Rough figures, taken from calculations and perturbed at random

## monoclinic hafnium oxide (P21/c), strontium–fluorine complex (Sr(Hf)–F(i))
approximate HSE06 results
remark: Sr_Hf–F_i(-1) can rearrange into a lower defect; the host may rearrange around Sr_Hf–F_i(-1); Sr_Hf–F_i can rearrange into a lower defect
(3−/−) thermodynamic transition level above the valence band edge: 2.1 eV

## sapphire (alumina), silicon–vacancy complex (Si(Al)–V(O))
approximate HSE06 results
remark: Si_Al–v_O can rearrange into a lower defect
(−/+) thermodynamic transition level above the valence band edge: 6.16 eV